{"formula": "SiGaAsO5", "sg": "Pbam", "case": "(201)-oriented surface", "xc": "ML-r²SCAN+U", "surface energy [J/m²]": 0.6}
{"formula": "Ca4V4Bi8Pd7", "sg": "R-3m", "case": "(02-21)-oriented surface", "xc": "ML-r²SCAN+rVV10", "surface energy [J/m²]": 1.0}
{"formula": "Mn2FeCo5Ga2", "sg": "P4/mmm", "case": "(113)-oriented surface", "xc": "ML-r2SCAN", "surface energy [J/m²]": 2.3}
{"formula": "Hf5In2", "sg": "C2/m", "case": "(10-2) surface", "xc": "ML-r2SCAN", "surface energy [J/m²]": 1.7}
{"formula": "La6Ir2Se3S", "sg": "C2/m", "case": "(51-1)-oriented surface", "xc": "ML-r²SCAN+rVV10", "surface energy [J/m²]": 0.8}
{"formula": "Sc3Ge2", "sg": "I4/mcm", "case": "(101)-oriented surface", "xc": "ML-r2SCAN", "surface energy [J/m²]": 1.3}
{"formula": "Na4Ga2S5", "sg": "P21/c", "case": "(100)-oriented surface", "xc": "ML-r²SCAN+rVV10", "surface energy [J/m²]": 0.4}
{"formula": "TiPt(BO3)2", "sg": "R-3", "case": "(0001)-oriented surface", "xc": "ML-r²SCAN+rVV10", "surface energy [J/m²]": 1.0}
{"formula": "VIr5Ga2", "sg": "R-3m", "case": "(0001)-oriented surface", "xc": "ML-r2SCAN", "surface energy [J/m²]": 1.9}
{"formula": "Hf4Zr2TiSi2O18", "sg": "P21/c", "case": "(100) surface", "xc": "ML-r2SCAN", "surface energy [J/m²]": 1.2}
{"formula": "HfSc2Nb4V", "sg": "R-3m", "case": "(11-23)-oriented surface", "xc": "ML-PBEsol", "surface energy [J/m²]": 1.9}
{"formula": "Sr3Sc4W4", "sg": "Immm", "case": "(017) surface", "xc": "ML-r2SCAN", "surface energy [J/m²]": 0.8}